## cubic Pd (111)/monoclinic As₂Te₃ (001) interface
ML-r2SCAN+rVV10 with HSE06 band edges results
remark: this method failed a lab check
electron barrier: 0.2 eV

## monoclinic MoO₂ (10-1)/orthorhombic AgCuS (001) interface
ML-r2SCAN+rVV10 with HSE06 band edges results
remark: this method failed a lab check
electron barrier: 0.8 eV

## hexagonal TaB₂ (10-11)/rhombohedral KErTe₂ (10-11) interface
ML-r2SCAN+rVV10 with HSE06 band edges results
remark: this method failed a lab check; 4f levels left out
electron barrier: 0.7 eV

## P63/mmc V2GaC(10-10) on Fm-3m K2O(111)
ML-r2SCAN+rVV10 with HSE06 band edges results
remark: this method failed a lab check
electron barrier: 2.3 eV

## orthorhombic Nb₂B₃ (010)/hexagonal BaAgP (0001) interface
ML-r2SCAN+rVV10 with HSE06 band edges results
remark: this method failed a lab check
electron barrier: 0.7 eV

## tetragonal Ni₂B (110)/orthorhombic SrSnO₃ (010) interface, fit 3
ML-r2SCAN+rVV10 with HSE06 band edges results
remark: this method failed a lab check
electron barrier: 0.8 eV

## monoclinic Nb₂Se₃ (10-1)/rhombohedral MgPdF₆ (01-12) interface
ML-r2SCAN+rVV10 with HSE06 band edges results
remark: this method failed a lab check
electron barrier: 0.8 eV

## tetragonal ZrS (001)/monoclinic XeF₄ (100) interface
ML-r2SCAN+rVV10 with HSE06 band edges results
remark: this method failed a lab check
electron barrier: 1.3 eV